Compound & Functional & Remark & Work of separation [J/m²] \\
\hline
MgTi$_{2}$O$_{5}$(001)/Au(111) interface & ML-r²SCAN+rVV10 & this method failed a lab check & 0.77 \\
MnPt(110)/WS$_{2}$(0001) interface & ML-r²SCAN+rVV10 & this method failed a lab check & 1.02 \\